Learned estimates of DFT results for possibly hypothetical materials (not simulated directly):

At the ML-r²SCAN with HSE06 band edges level, O on As's site in Zn2Si2AsP3 in C2 (in the growth that favours it most) (remark: further charges may be stable) shows a formation energy with Fermi level in mid gap of 2.13 eV.
According to ML-DFT-r2SCAN, the (011) facet of orthorhombic ordered K0.75Li0.25Ge in Pnma has a surface energy of 0.29 J/m2.
According to ML-r²SCAN and r²SCAN+rVV10, In4SnSe2S4 in C2/m has an electronic permittivity of 9.6.
According to ML-DFT-r2SCAN, the (100) facet of tetragonal Ba3SiSn2Pt6 in P4mm has a surface energy of 0.74 J/m2.
According to ML-r²SCAN+rVV10, bilayer CrPS4 (remark: this method failed a lab check) has a work of separation of 0.254 J/m².
At the ML-r²SCAN with hybrid band edges level, amorphous Si0.9Mg0.1O1.9 on monolayer MoTe2 (remark: a learned potential made the glass; this method failed a lab check) shows an electron barrier of 2.25 eV.
At the ML-r²SCAN+rVV10 level, Li2CdPbS4 in Pmn21 shows a mean lattice thermal conductivity with one isotope of each element at 300 K by the Boltzmann equation in r2SCAN of 4.4 W/(m K).
At the ML-r²SCAN+rVV10 level, trigonal cesium hafnium telluride (CsHf3Te2) in P-3m1 shows a bulk modulus of 42.5 GPa.
According to ML-DFT-r2SCAN, orthorhombic vanadium ruthenium arsenide (V2Ru5As) in Pbam has a shear modulus of 132 GPa.
According to ML-DFT-r2SCAN, the (110) facet of tetragonal intermetallic ZrTa2Ga4 in I4/mmm has a work function of 4.25 eV.
According to ML-DFT-HSE06, the (100) facet of tetragonal ordered Mg0.5Cd0.25Zn0.25Te in I-4 (from the bulk band edges) has an ionization potential of 6.51 eV.
According to ML-r²SCAN+rVV10, tetragonal bismuth palladium hafnium selenide (Bi2PdHfSe6) in P4/mmm has a formation energy of -0.56 eV/atom.
At the ML-HSE06 with spin–orbit coupling level, Al0.375Ga0.625As/GaAs0.9375Sb0.0625 on GaAs(001) (remark: this method failed a lab check) shows an electron barrier from the first layer into the second of -0.35 eV.
According to ML-HSE06 with spin-orbit coupling, trigonal ordered Ba0.8Ca1.2RaAs2 in P-3m1 has an estimated band gap of 1.34 eV.
At the ML-DFT-r2SCAN level, the (111) facet of cubic MgGe32Si31 in P-43m shows a surface energy of 1.38 J/m2.
According to ML-DFT-r2SCAN, rhombohedral intermetallic MgMnAu4Al2 in R-3m has an estimated band gap of 0.00 eV.